Rb3LiBr4 (No. 59) by ML-r2SCAN+rVV10 => me* 0.40 m0